Crystal; Space group; Method; Young's modulus [GPa]
Hf₃Ga₂B₄; Cmce; ML-r2SCAN; 301
LiZnBO3; P-1; ML-r2SCAN; 105